# ML estimates for real and hypothetical materials (not simulated directly)

- AlMoS6 (P42nm), F_{S}: ML-hybrid DFT (HSE06) (remark: further charges may be stable) (+/0) level relative to the valence band maximum 0.3 eV